Formula & Space group & System & Theory & Formation energy [eV] \\
\hline
scandium tantalate (ScTaO$_4$) & Pnc2, no. 30 & V$_{\mathrm{Ta}}^{0}$, at the Ta-rich extreme & ML-r2SCAN meta-GGA & 16.25 \\
Y$_8$PtTe$_4$Se$_3$ & R-3m, no. 166 & V$_{\mathrm{Pt}}^{0}$, at the Pt-rich extreme & ML-r2SCAN+rVV10 & 3.74 \\
Cu$_8$AlSi$_2$ & P-3m1, no. 164 & V$_{\mathrm{Cu}}^{0}$, at the Cu-rich extreme & ML-r2SCAN meta-GGA & 0.30 \\
MgS & Fm-3m & neutral Mg vacancy, Mg-rich & ML-r2SCAN meta-GGA & 5.99 \\
C$_5$H$_7$Cl$_3$N$_2$O & P2$_1$/c, no. 14 & V$_{\mathrm{N}}^{0}$, at the N-rich extreme & ML-r2SCAN meta-GGA & 2.07 \\
CaSbO$_3$ & C2/m, no. 12 & V$_{\mathrm{Ca}}^{0}$, at the Ca-rich extreme & ML-r2SCAN meta-GGA & 6.42 \\
Si3Ir2Ru2 & I4/mmm & neutral Ru vacancy, Ru-rich & ML-r2SCAN meta-GGA & 0.92 \\
Sr$_3$Cr$_3$N & Fd-3m, no. 227 & V$_{\mathrm{N}}^{0}$, at the N-rich extreme & ML-r2SCAN meta-GGA & 3.14 \\
K$_4$Ru$_2$OBr$_{10}$ & I4/mmm, no. 139 & V$_{\mathrm{O}}^{0}$, at the O-rich extreme & ML-r2SCAN meta-GGA & 4.04 \\
MoTa$_2$O$_7$ & P1, no. 1 & V$_{\mathrm{O}}^{0}$, at the O-rich extreme & ML-r2SCAN+U & 4.99 \\
SiO2 & I-42d & neutral Si vacancy, Si-rich & ML-r2SCAN meta-GGA & 15.25 \\
PtSiO$_3$ & P2$_1$/c, no. 14 & V$_{\mathrm{Si}}^{0}$, at the Si-rich extreme & ML-r2SCAN+U & 9.81 \\
MgZr4N5 & C2/m & neutral N vacancy, N-rich & ML-r2SCAN meta-GGA & 3.81 \\
Fe3GaC & Pm-3m & neutral C vacancy, C-rich & ML-r2SCAN meta-GGA & -0.09 \\
AlLaO4 & C2/c & neutral O vacancy, O-rich & ML-r2SCAN meta-GGA & 0.75 \\
CoFe$_2$Se$_2$S & Pmmn, no. 59 & V$_{\mathrm{Co}}^{0}$, at the Co-rich extreme & ML-r2SCAN+rVV10 & 1.03 \\